Surrogate-model predictions

Within ML-r²SCAN+rVV10, the ε-Cu15Si4(110)/cubic V3Si(110) interface is found to have a W_sep of 4.7 J/m^2. CoAl(110) on a NiGe(111) substrate was studied in ML-r²SCAN+rVV10 (remark: this method has passed no lab check, and failed one on pairs that react), where its W_sep equals 3.02 J/m^2. Within ML-r²SCAN+rVV10, the δ-Ni2Si(001)/orthorhombic TlI(010) interface (remark: this method failed a lab check: work of separation) is found to have a W_sep of 0.9 J/m^2. P63/mmc Cr2AlC(0001) on P42/mnm SnO2(110) was studied in ML-r²SCAN+rVV10 (remark: this method failed a lab check: work of separation), where its W_sep equals 2.85 J/m^2. the fcc Pt(100)/cubic ScPd3(110) interface was studied in ML-r²SCAN+rVV10, where its W_sep equals 4.36 J/m^2. Ni(111) on a Ti-ended Ti2SC(0001) substrate was studied in ML-r²SCAN+rVV10 (remark: this method has passed no lab check, and failed one on pairs that react), where its W_sep equals 5.15 J/m^2. Within ML-r²SCAN+rVV10, the rhombohedral AlF3(10-14)/trigonal GaAsO4(01-12) interface is found to have a W_sep of 1.31 J/m^2. Within ML-r²SCAN+rVV10, the β-Mn-type Mo3Al2C(100)/hexagonal LiPd(0001) interface is found to have a W_sep of 3.33 J/m^2. P63/m Nb3Se4(10-10) on Pm-3n Mo3Si(100) was studied in ML-r²SCAN+rVV10, where its W_sep equals 2.28 J/m^2. R-3c Ni3C(10-14) on Fm-3m KH(110) was studied in ML-r²SCAN+rVV10 (remark: this method failed a lab check: work of separation), where its W_sep equals 1.45 J/m^2. the antiperovskite K3OI(110)/cubic Ho2O3(110) interface was studied in ML-r²SCAN+rVV10, where its W_sep equals 0.51 J/m^2. Within ML-r²SCAN+rVV10, the cubic YIr2(111)/rhombohedral CaCN2(01-12) interface (remark: this method failed a lab check: work of separation) is found to have a W_sep of 1.22 J/m^2. Within ML-r²SCAN+rVV10, the anti-ThCr2Si2-type Gd2BiO2(001)/rock-salt CdO(100) interface (remark: this method failed a lab check: work of separation) is found to have a W_sep of 2.52 J/m^2. Within ML-r²SCAN+rVV10, the rhombohedral Ni3C(01-12)/fcc Cu(100) interface is found to have a W_sep of 3.9 J/m^2. the cubic InP(111)A/hexagonal CaIn2P2(0001) interface was studied in ML-r²SCAN+rVV10, where its W_sep equals 1.38 J/m^2. Zr(0001) on Al-ended LiAlO2(101) (γ-LiAlO2 structure) was studied in ML-r²SCAN+rVV10 (remark: this method failed a lab check: a work of adhesion's change between two substrates), where its W_sep equals 2.36 J/m^2.